# ML estimates for known or invented materials (not first-principles results)

| Crystal | Space group | Case | Theory | Ionization potential [eV] |
|---|---|---|---|---|
| Sr2BeC2O7 | C2/c | (110) facet | ML-r2SCAN | 6.06 |
| CeSiS3 | P-31m | (0001) surface | ML-r²SCAN+rVV10 | 5.41 |
| CaNb2O6 | Pbam | (201) surface | ML-r2SCAN | 6.66 |
| Be2GeSe4 | I-42m | (101) facet | ML-r²SCAN+rVV10 | 6.11 |